monoclinic Ba2SrCoMo2F14 (C2/c); ML-HSE06 hybrid DFT; estimated minimum direct band gap 3.7 eV
Pr2Co2O7 (Fd-3m); ML-r²SCAN+U; highest longitudinal-optic mode frequency at the Brillouin zone centre 631 cm⁻¹
NaPO3 (P21/c); ML-HSE06 hybrid DFT; estimated band gap in the presence of spin-orbit coupling 7.2 eV
rhombohedral Zn3ScTlO6 (R3m); ML-r2SCAN meta-GGA; estimated dE_g^dir/d ln V -2.2 eV